Estimates, from a fitted model

Columns: ML-estimated Debye temperature θ_D [K]; ML-estimated thermal conductivity [W/(m K)]; ML-estimated average atomic volume [Å³]; ML-estimated heat of formation [eV/at.]; ML-estimated modulus of compression [GPa]
Rb₄Zn₄BAs₅ 206 1.35 27 -0.44 29.4
MoGe 483 10.3 15.2 -0.20 197
ScAgTe₂ 184 1.00 27 -0.92 46.8
B2EuNi2 352 14.7 13.1 -0.45 110
As₀.₆CaCu₁.₈₆P₁.₄ 313 17.0 16.4 -0.65 80
Co₁₉V₁₉Cu₉Fe₁₉Ni₃₄ 444 27.3 11.5 -0.14 186
ZnIr₃ 315 37.5 14.1 -0.10 275
Al₄AsTe₃ 229 5.5 27 -0.54 36.2